Surrogate-model predictions

{"formula": "P-3m1 Sc2C(0001)/P4/mbm KAlF4(102) stack", "xc": "estimated r2SCAN+rVV10", "remark": "this method failed a lab check: work of separation", "separation work [J/m2]": 0.6}
{"formula": "Fd-3m LaRu2(111)/I4/mmm TiAl3(001) stack", "xc": "estimated r2SCAN+rVV10", "separation work [J/m2]": 2.9}
{"formula": "Fd-3m SrPd2(100)/Cmcm AgCuS(110) stack", "xc": "estimated r2SCAN+rVV10", "remark": "this method failed a lab check: work of separation", "separation work [J/m2]": 2.4}
{"formula": "Fm-3m TbTe(100)/P-3m1 Mg3Nb6O11(01-12) stack", "xc": "estimated r2SCAN+rVV10", "remark": "this method failed a lab check: work of separation", "separation work [J/m2]": 1.3}
{"formula": "I4_1md TaAs(103)/P-62m TaN(10-11) stack", "xc": "estimated r2SCAN+rVV10", "separation work [J/m2]": 2.1}
{"formula": "P4/mmm BaNb4O6(100)/C2/m CuAl(001) stack", "xc": "estimated r2SCAN+rVV10", "separation work [J/m2]": 2.3}
{"formula": "I4/m Ti5Se4(110)/P6_3/mmc Sr(10-10) stack", "xc": "estimated r2SCAN+rVV10", "separation work [J/m2]": 1.2}
{"formula": "P-3m1 Ag2F(10-10) on P4/nmm TaMoN(001)", "xc": "estimated r2SCAN+rVV10", "separation work [J/m2]": 1.9}
{"formula": "Fm-3m LaH2(110)/Fm-3m MgO(100) stack", "xc": "estimated r2SCAN+rVV10", "remark": "this method failed a lab check: work of separation", "separation work [J/m2]": 0.7}
{"formula": "I-42d CuGaS2(101)/Pbam Bi2Al4O9(010) stack", "xc": "estimated r2SCAN+rVV10", "separation work [J/m2]": 0.4}
{"formula": "Al3Sc(111) in contact with baddeleyite-structured ZrO2(001)", "xc": "estimated r2SCAN+rVV10", "remark": "this method failed a lab check: a work of adhesion's change between two substrates", "ideal work of separation (W_sep) [J/m2]": 1.5}
{"formula": "Im-3m Li(111)/Pm-3m CoGa(110) stack", "xc": "estimated r2SCAN+rVV10", "separation work [J/m2]": 2}
{"formula": "Pnma FeB(110)/F-43m ScNiSb(100) stack", "xc": "estimated r2SCAN+rVV10", "remark": "this method failed a lab check: work of separation", "separation work [J/m2]": 2.5}
{"formula": "Pmmn Ag3Sn(100)/P6/mmm LaCu2(10-11) stack", "xc": "estimated r2SCAN+rVV10", "separation work [J/m2]": 1.9}
{"formula": "Pmn2_1 Te2SO7(010)/P-4m2 CdZnTe2(001) [zincblende (100)] stack", "xc": "estimated r2SCAN+rVV10", "separation work [J/m2]": 0.2}
{"formula": "Im-3m Li(111)/P-3c1 Mg4Nb2O9(0001) stack", "xc": "estimated r2SCAN+rVV10", "remark": "this method failed a lab check: work of separation", "separation work [J/m2]": 1.5}
{"formula": "Fm-3m Rh(110) on C2/m Ni3Sn4(20-1)", "xc": "estimated r2SCAN+rVV10", "separation work [J/m2]": 3.9}
{"formula": "P63/mmc Mg(10-11) on R-3m RbTbSe2(10-14)", "xc": "estimated r2SCAN+rVV10", "remark": "this method failed a lab check: work of separation", "separation work [J/m2]": 0.6}
{"formula": "I4/mmm Hf3Te2(001)/I4/mmm ZrH2(101) stack", "xc": "estimated r2SCAN+rVV10", "separation work [J/m2]": 0.6}
{"formula": "Fm-3m BaS(100)/P4/nmm NdOCl(001) stack", "xc": "estimated r2SCAN+rVV10", "separation work [J/m2]": 0.3}
{"formula": "Fm-3m NbC(100)/P6_3/mmc Tm(10-10) stack", "xc": "estimated r2SCAN+rVV10", "separation work [J/m2]": 2.8}
{"formula": "Pm-3m TbHg(100)/P-62m TaN(10-10) stack", "xc": "estimated r2SCAN+rVV10", "separation work [J/m2]": 4}
{"formula": "R-3m PdCoO2(0001)/P-62m Pd2Ge(11-21) stack", "xc": "estimated r2SCAN+rVV10", "separation work [J/m2]": 4.1}
{"formula": "F-43m ZnSe(111)A/R-3m KLaTe2(0001) stack", "xc": "estimated r2SCAN+rVV10", "separation work [J/m2]": 0.2}